triclinic BaO5PdRhSm (space group No. 2), (010) surface, from the bulk band edges / ML-r²SCAN (remark: 4f levels left out) / ionization energy: 3.82 eV
rhombohedral BaTiO3(11-20)/perovskite YScO3(100) stack / ML-r²SCAN+rVV10 with HSE06 band edges / valence offset (film less substrate): -0.10 eV
triclinic AsBiZn (space group No. 1) / ML-r²SCAN+rVV10 / predicted band gap: 0.00 eV
cubic InMgNi (space group No. 216) / ML-r²SCAN / shear modulus: 32.6 GPa
cubic SrMnO3(111)/fcc Ag(111) junction / ML-r²SCAN+rVV10 (remark: this method failed a lab check) / work of separation: 1.41 J/m²
La2PtO5 (space group P21/c), (10-1) surface, from the bulk band edges / ML-HSE / ionization energy: 5.55 eV
orthorhombic MnVCl5·2H2O (space group No. 74) / ML-r²SCAN+U and HSE06 / electronic permittivity: 2.94
B7Ga82Si11 metallic glass / ML-r²SCAN (remark: a learned potential made the glass; the modulus is about 15% above a fully relaxed glass's) / Young's modulus: 76 GPa
R-3m Bi2Te2Se(0001) on P3221 GeO2(01-11) / ML-r²SCAN+rVV10 with HSE06 band edges / valence offset (film less substrate): 3.31 eV
monoclinic Mg2Ni7 (space group No. 12), (20-1) surface / ML-GGA-PBEsol / surface energy: 2.04 J/m²
V2In15P3O20 (space group R-3) / ML-r²SCAN / hole mass: 16.7 m_e
Y4RhSnGe4 (space group C2/m) / ML-r²SCAN / formation energy: -0.92 eV per atom